Approximate values from a learned model for known or invented materials.

With ML-HSE06 hybrid DFT, we obtain for the barium yttrium silver sulfide BaYAgS₃ (No. 63) a predicted band gap of 2.6 eV. With ML-r2SCAN meta-GGA, we obtain for the (001) surface of aluminum zirconium sulfide Al₄ZrS₈ (No. 12) a surface energy σ of 0.3 J m-2. With ML-r²SCAN+rVV10 with HSE06 band edges, we obtain for CoAl(110) deposited on α-silicon nitride-structured Si₃N₄(10−10) a barrier height Φ_Bn of 3.9 eV. Calculations on Mo₄SeS₇ (No. 186) with ML-r²SCAN+rVV10 yield a shear modulus G of 37 GPa.